Machine-learning estimates for possibly hypothetical materials:

Compound, Space group, Functional, Formation energy [eV/atom]
BO4, #141, ML-r²SCAN, -0.96